Properties predicted by machine learning for possibly hypothetical materials (not simulated directly)

With an ML model of a dielectric-dependent hybrid with spin–orbit coupling, we obtain for Sr0.5Pb0.5Zr0.75Hf0.25O3/CaHf0.5Sn0.5O3 on SrTiO3(001) (remark: this method failed a lab check) a valence band offset (Sr0.5Pb0.5Zr0.75Hf0.25O3 relative to CaHf0.5Sn0.5O3) of 1.57 eV.
Calculations on the (010) BaTa8O14 surface [Pbam, No. 55] with ML-r²SCAN+U yield an ionization potential (IP) of 5.03 eV.
Calculations on amorphous Zn70Sn14In10Si6 oxide with ML-r²SCAN (remark: a learned potential made the glass) yield a DC dielectric constant of 13.2.
With ML-r²SCAN with HSE06 band edges, we obtain for V_{Se} in Li6Mg2SnSe6 [R-3, No. 148] (in the growth limit that most favours this defect) (remark: further charges may be stable) a formation energy (E_F = E_g/2) of 2.54 eV.
With ML-r²SCAN+D3, we obtain for Si0.05As0.35Sb0.06Te0.54 glass (remark: a learned potential made the glass) an estimated electronic band gap ignoring tail states of 1.05 eV.
Calculations on CaMg6ZnO8 [P4/mmm] (at 300 K) with ML-r²SCAN yield an isotopically pure lattice thermal conductivity of 10.4 W/(m K).
Calculations on cesium hexafluorotantalate (CsTaF6) [R-3m, No. 166] with ML-r²SCAN yield an E_form of -3.54 eV per atom.
Calculations on the (100) AlTa3N6 surface [Pnma, No. 62] (from the bulk band edges) with ML-HSE yield an ionization potential (IP) of 6.38 eV.